# Predictions of a model fitted to DFT for possibly hypothetical materials (not simulated directly)

[ML-r2SCAN meta-GGA] CrIrSi2 [P21/m]: formation energy = -0.5 eV atom⁻¹